Surrogate-model predictions

Compound  Method  Remark  Result
Pd₇Se₂(001)/ZrSe₃(101)  surrogate r2SCAN+rVV10  this method failed a lab check: work of separation  ideal work of separation (W_sep) 1.12 J m⁻²
LaH₂(110)/ThNi₂(0001)  surrogate r2SCAN+rVV10  -  ideal work of separation (W_sep) 2.38 J m⁻²
K(110) on MgB-ended MgB2(10−14) (aluminium diboride structure)  surrogate r2SCAN+rVV10  this method has passed no lab check, and failed one on pairs that react  separation work 0.88 J m⁻²
Pt₃Sn(111) on top of WSi₂(110)  surrogate r2SCAN+rVV10  this method has passed no lab check, and failed one on pairs that react  separation work 3.62 J m⁻²
P4/mbm Hf3Si2(110) on Fm-3m Ni(100)  surrogate r2SCAN+rVV10  -  ideal work of separation (W_sep) 5.08 J m⁻²
Fd-3m Lu2Ti2O7(100) on Fm-3m YN(100)  surrogate r2SCAN+rVV10  -  ideal work of separation (W_sep) 1.12 J m⁻²
Ta₂AlC(0001)/Ba₄Ta₂O₉(0001)  surrogate r2SCAN+rVV10  this method failed a lab check: work of separation  ideal work of separation (W_sep) 0.67 J m⁻²
Zn(101̄0)/rhombohedral Al₂O₃(011̄2)  surrogate r2SCAN+rVV10  this method failed a lab check: work of separation  ideal work of separation (W_sep) 0.74 J m⁻²
Pt₂Ge(112̄1)/PtF₄(100)  surrogate r2SCAN+rVV10  this method failed a lab check: work of separation  ideal work of separation (W_sep) 1.36 J m⁻²
TiB₂(0001)/Cr₃C(010)  surrogate r2SCAN+rVV10  -  ideal work of separation (W_sep) 6.86 J m⁻²
Pd₄Se(100)/HoMg(110)  surrogate r2SCAN+rVV10  -  ideal work of separation (W_sep) 4.04 J m⁻²
Hf(101̄1)/Ag₃Sn(021)  surrogate r2SCAN+rVV10  -  ideal work of separation (W_sep) 2.9 J m⁻²